Estimates for ideal, clean interfaces

Formula; Theory; Remark; Work of separation [J/m²]
diplatinum silicide (100)/silver aluminum sulfide (101) interface; ML-predicted r2SCAN+rVV10; this method failed a lab check: work of separation; 1.31
cerium(001)–orthorhombic perovskite-type sodium tantalate (120) interface; ML-predicted r2SCAN+rVV10; this method failed a lab check: a work of adhesion's change between two substrates; 1.57
KNdTe2(10-11)/Rb2PtS2(011) interface; ML-predicted r2SCAN+rVV10; -; 0.33
rhodium(111)/chromia(0001) interface; ML-predicted r2SCAN+rVV10; this method failed a lab check: work of separation; 1.74
ZrNi3(10-10)/β-W(110) interface; ML-predicted r2SCAN+rVV10; -; 5.21
YbPd(111)/InGaN2(010) [wurtzite (10-10)] interface; ML-predicted r2SCAN+rVV10; this method failed a lab check: work of separation; 2.38
sodium nitrate (10-14)/cadmium diphosphide (100) interface; ML-predicted r2SCAN+rVV10; -; 0.41
tantalum phosphide (001)/hexagonal lanthanum(0001) interface; ML-predicted r2SCAN+rVV10; -; 3.52
FeAl3Si2(001)/monoclinic gallium oxide (100) interface; ML-predicted r2SCAN+rVV10; this method failed a lab check: work of separation; 1.54
tantalum digermanide (10-10)/tin dioxide (110) interface; ML-predicted r2SCAN+rVV10; this method failed a lab check: work of separation; 2.33
I4/mcm Ta2Ni(110) on Im-3m Ta(110); ML-predicted r2SCAN+rVV10; -; 5.1
gold(111)/Gd2BiO2(001) interface; ML-predicted r2SCAN+rVV10; -; 2.61
nickel monoboride (010)/hafnium dihydride (112) interface; ML-predicted r2SCAN+rVV10; -; 2.73
CoGa3(100)/lithium(110) interface; ML-predicted r2SCAN+rVV10; -; 1.96
I41/amd Sn(110) on Fm-3m VH2(111); ML-predicted r2SCAN+rVV10; -; 1.18
P63/mmc Ru2B3(10-12) on P4/mmm FePd(001); ML-predicted r2SCAN+rVV10; -; 5.03
Pm-3m KZnF3(100) on P42/m PdS(001); ML-predicted r2SCAN+rVV10; -; 0.7
P63/mmc Pr(0001) on P-3m1 CaMg2Bi2(0001); ML-predicted r2SCAN+rVV10; this method failed a lab check: work of separation; 1.47
indium niobate (110)/rhodium(III) oxide (001) interface; ML-predicted r2SCAN+rVV10; -; 1.59
dititanium nitride (110)/SrZnF4(112) interface; ML-predicted r2SCAN+rVV10; this method failed a lab check: work of separation; 2.25
aluminum(001)–ζ-Fe2N-type ditungsten carbide (111) interface; ML-predicted r2SCAN+rVV10; this method has passed no lab check, and failed one on pairs that react; 3.21
V2GaC(0001)/silica(100) [I-42d] interface; ML-predicted r2SCAN+rVV10; this method failed a lab check: work of separation; 3.02
indium monotelluride (111)/trinickel boride (010) interface; ML-predicted r2SCAN+rVV10; -; 2.65
Ru7B3(10-10)/tetragonal molybdenum dioxide (001) interface; ML-predicted r2SCAN+rVV10; -; 2.68
copper(100)/lead chlorofluoride (001) interface; ML-predicted r2SCAN+rVV10; this method failed a lab check: work of separation; 0.57
molybdenum trioxide (100)/lanthanum zirconate (110) interface; ML-predicted r2SCAN+rVV10; -; 0.42
tungsten monoboride (001)/PaAs2(001) interface; ML-predicted r2SCAN+rVV10; -; 2.22
tricalcium tungstate (001)/copper gallium sulfide (101) interface; ML-predicted r2SCAN+rVV10; -; 1.24
Pm-3m NiAl(110) on Pnnm RuSb2(110); ML-predicted r2SCAN+rVV10; this method failed a lab check: work of separation; 1.33
Fm-3m Rh(111) on I-42d AgInS2(101); ML-predicted r2SCAN+rVV10; this method failed a lab check: work of separation; 2.11
PtSn2(110)/BiAlO3(11-20) interface; ML-predicted r2SCAN+rVV10; this method failed a lab check: work of separation; 0.9
zirconium(0001)/zirconium disulfide (0001) interface; ML-predicted r2SCAN+rVV10; this method failed a lab check: work of separation; 2.37